Zn<sub>3</sub>CoS<sub>4</sub> (P-43m), S<sub>i</sub> migration, path: the easiest | ML-HSE06 on a learned potential's paths | migration barrier E<sub>m</sub>: 0.66 eV
Sc2CuSi (P21/m), Si migration by the interstitial mechanism, path: the easiest | ML-r²SCAN+rVV10 on a learned potential's paths | migration barrier E<sub>m</sub>: 1.01 eV
In8SbAs7 (F-43m), In migration by the vacancy mechanism, charge: 3, path: the easiest | ML-HSE06 on a learned potential's paths | migration barrier E<sub>m</sub>: 1.65 eV
HgZn<sub>3</sub>Se<sub>4</sub> (P-43m), Se<sub>i</sub> migration, path: the easiest | ML-HSE06 on a learned potential's paths | migration barrier E<sub>m</sub>: 0.38 eV
Ti7Mn2Co7P8 (Cmc21), Co migration by the interstitial mechanism, path: the easiest | ML-r²SCAN on a learned potential's paths | migration barrier E<sub>m</sub>: 1.29 eV
Ti<sub>2</sub>W<sub>2</sub>Au<sub>2</sub>C<sub>3</sub> (P-3m1), C<sub>i</sub> migration, path: the easiest | ML-r²SCAN on a learned potential's paths | migration barrier E<sub>m</sub>: 1.25 eV
Y<sub>4</sub>AgSeS<sub>2</sub> (P2/m), Ag<sub>i</sub> migration, path: the easiest | ML-r²SCAN on a learned potential's paths | migration barrier E<sub>m</sub>: 0.31 eV
Nb<sub>2</sub>AlC (P6<sub>3</sub>/mmc), V<sub>Al</sub> migration, path: the easiest | ML-r²SCAN on a learned potential's paths | migration barrier E<sub>m</sub>: 0.71 eV